Q: What does ML-r²SCAN+rVV10 with HSE06 band edges give for the titanium(0001)–single-layer α-In2Se3 (octahedral indium down) interface (remark: this method failed a lab check)?
A: The n-type Schottky barrier is 0.5 eV.